Rb2LaBi6O3Br15 (P-31c) / ML-r²SCAN + SOC / conduction band spin splitting parameter α_c 0.0000 eV Å
Bi2Ti3(AsO4)6 (No. 146) / ML-r²SCAN + SOC / conduction band spin splitting parameter α_c 0.1645 eV Å
MgAl8Te9S4 (No. 1) / ML-r²SCAN + SOC / conduction band spin splitting parameter α_c 0.1737 eV Å
Ca2Sc2O5 (No. 2) / ML-r²SCAN + SOC / conduction band spin splitting parameter α_c 0.0000 eV Å
Rb3Ru2Br9 (No. 194) / ML-r²SCAN + SOC / conduction band spin splitting parameter α_c 0.0000 eV Å
Ca2Y2Se5 (No. 31) / ML-r²SCAN + SOC / conduction band spin splitting parameter α_c 0.0671 eV Å
Cs2ZnTiS4 (Fddd) / ML-r²SCAN + SOC / conduction band spin splitting parameter α_c 0.0000 eV Å
ZrF4 (No. 141) / ML-r²SCAN + SOC / conduction band spin splitting parameter α_c 0.0000 eV Å
Cu2TeBr6 (R-3) / ML-r²SCAN + SOC / conduction band spin splitting parameter α_c 0.0000 eV Å
NaGaH3 (No. 139) / ML-r²SCAN + SOC / conduction band spin splitting parameter α_c 0.0000 eV Å
Na3Li3O4 (R-3c) / ML-r²SCAN + SOC / conduction band spin splitting parameter α_c 0.0000 eV Å
Pb4TiO6 (Cc) / ML-r²SCAN + SOC / conduction band spin splitting parameter α_c 0.3784 eV Å
Ca2TaN3 (No. 64) / ML-r²SCAN + SOC / conduction band spin splitting parameter α_c 0.0000 eV Å
K7Y3CdO9 (No. 9) / ML-r²SCAN + SOC / conduction band spin splitting parameter α_c 0.0557 eV Å
InF3 (No. 167) / ML-r²SCAN + SOC / conduction band spin splitting parameter α_c 0.0000 eV Å
Cs2K4Pd3C6 (No. 12) / ML-r²SCAN + SOC / conduction band spin splitting parameter α_c 0.0000 eV Å
K2CoBr4 (No. 62) / ML-r²SCAN + SOC / conduction band spin splitting parameter α_c 0.0000 eV Å
Cd2Ga4SiSnH8 (No. 10) / ML-r²SCAN + SOC / conduction band spin splitting parameter α_c 0.0000 eV Å
Rb3AgBe2F8 (No. 164) / ML-r²SCAN + SOC / conduction band spin splitting parameter α_c 0.0000 eV Å
TeS2 (No. 14) / ML-r²SCAN + SOC / conduction band spin splitting parameter α_c 0.0000 eV Å
Ge24H24N10O2Pd (No. 2) / ML-r²SCAN + SOC / conduction band spin splitting parameter α_c 0.0000 eV Å
KLi2AlO3 (No. 62) / ML-r²SCAN + SOC / conduction band spin splitting parameter α_c 0.0000 eV Å
CsNaPb2Cl6 (P1) / ML-r²SCAN + SOC / conduction band spin splitting parameter α_c 1.1912 eV Å
C14H11N3O2S (P-1) / ML-r²SCAN + SOC / conduction band spin splitting parameter α_c 0.0000 eV Å